These calculated values have been blurred a little, so none is exact.

Approximate r²SCAN | a complex of a B atom occupying an Al lattice site and H in an interstitial position in wurtzite aluminum nitride | metastable ε(0/1-) − Ev | 2.8 eV
The table lists the approximate HSE metastable ε(0/1-) − Ev for a complex of a Si atom occupying a Hf lattice site and H in an interstitial position in monoclinic HfZrO₄ (HZO) (Pc, compositionally ordered alloy) as about 2.64 eV.
What does approximate HSE give for the metastable ε(0/1-) − Ev of a complex of a B atom occupying a C lattice site and O in an interstitial position in 4H-silicon carbide (P6₃mc)? 2.06 eV.
For the metastable ε(1+/0) − Ev for a Si atom occupying a Sc lattice site in cubic scandia (Ia-3), the approximate r²SCAN value is about 4.7 eV.
The metastable ε(2+/1+) − Ev that approximate HSE assigns to F on O's site next to F on O's site in alpha-Al2O3 (R-3c) is about 7.20 eV.
Here the metastable ε(1+/0) − Ev for a complex of a vacancy on the Si sublattice and O in an interstitial position in beta-silicon nitride (remark: v_Si–O_i(0) can rearrange into a lower defect; v_Si–O_i can rearrange into a lower defect) is given by approximate HSE as about 0.4 eV.
The short answer is that the approximate r²SCAN metastable ε(2+/1+) − Ev for a complex of a Ga atom occupying a Sn lattice site and a N atom occupying an O lattice site in cassiterite (stannic oxide) is about 0.4 eV.
If approximate r²SCAN is used for a complex of a N atom occupying an O lattice site and a Ta atom occupying a Sn lattice site in rutile stannic oxide (P4₂/mnm), the resulting metastable ε(4+/3+) − Ev is -0.35 eV.
